Approximate values from a learned model.

With ML-HSE06, we obtain for a (100)-oriented surface of strontium carbonate (#62) (from the bulk band edges) an ionization energy of 7.19 eV. Calculations on a (0001)-oriented surface of sodium lutetium sulfide (#166) (from the bulk band edges) with ML-HSE06 yield an ionization energy of 3.48 eV. With ML-HSE06, we obtain for a (001)-oriented surface of AgIn3P2Te2 (#115) (from the bulk band edges) an ionization energy of 5.06 eV. With ML-r²SCAN, we obtain for a (01-12)-oriented surface of indium oxide (#167) (from the bulk band edges) an ionization energy of 6.54 eV. With ML-HSE06, we obtain for the (100) surface of SrV3O8 (P21/m) (from the bulk band edges) an ionization energy of 8.23 eV. Calculations on a (110)-oriented surface of MgTiRhAl (#216) (from the bulk band edges) with ML-r²SCAN yield an ionization energy of 4.09 eV. Calculations on a (112)-oriented surface of Ag2MgSnTe3S (#8) (from the bulk band edges) with ML-HSE06 yield an ionization energy of 5.73 eV. With ML-r²SCAN, we obtain for a (11-2)-oriented surface of Gd5Ta2O12 (#12) (from the bulk band edges) an ionization energy of 3.12 eV. Calculations on the (02-21) surface of Te3Se3 (R3) (from the bulk band edges) with ML-HSE06 yield an ionization energy of 5.27 eV. Calculations on a (01-12)-oriented surface of GdHO2 (#166) (from the bulk band edges) with ML-r²SCAN yield an ionization energy of 5.62 eV. With ML-r²SCAN, we obtain for a (010)-oriented surface of Sr3MgGe2 (#72) (from the bulk band edges) an ionization energy of 2.29 eV. With ML-HSE06, we obtain for a (010)-oriented surface of Li2SrPbV2O8 (#7) (from the bulk band edges) an ionization energy of 7.55 eV. Calculations on a (100)-oriented surface of VZn2O7 (#4) (from the bulk band edges) with ML-HSE06 yield an ionization energy of 7.74 eV. Calculations on a (102)-oriented surface of TlGdOSe (#129) (from the bulk band edges) with ML-HSE06 yield an ionization energy of 4.48 eV. Calculations on a (100)-oriented surface of K2HfSe3 (#11) (from the bulk band edges) with ML-HSE06 yield an ionization energy of 3.11 eV. With ML-r²SCAN, we obtain for a (010)-oriented surface of Sr2Pt(SH)8 (#14) (from the bulk band edges) an ionization energy of 5.68 eV. With ML-r2SCAN+U, we obtain for a (10-11)-oriented surface of ZrMnO3 (#166) (from the bulk band edges) an ionization energy of 5.18 eV. With ML-HSE06, we obtain for a (100)-oriented surface of Ag2TiGeO5 (#36) (from the bulk band edges) an ionization energy of 6.60 eV. With ML-r²SCAN, we obtain for a (10-1)-oriented surface of AgB2PO6 (#15) (from the bulk band edges) an ionization energy of 6.96 eV. With ML-HSE06, we obtain for a (010)-oriented surface of GdLiW2O8 (#12) (from the bulk band edges) an ionization energy of 8.13 eV. With ML-r2SCAN+rVV10, we obtain for a (10-10)-oriented surface of LiRaAs (#194) (from the bulk band edges) an ionization energy of 2.92 eV. Calculations on a (201)-oriented surface of aluminum selenide (#12) (from the bulk band edges) with ML-HSE06 yield an ionization energy of 6.36 eV. Calculations on the (100) surface of (BF3)(PF3) (P212121) (from the bulk band edges) with ML-r²SCAN yield an ionization energy of 8.43 eV. Calculations on a (010)-oriented surface of cadmium metaphosphate (#19) (from the bulk band edges) with ML-HSE06 yield an ionization energy of 10.83 eV.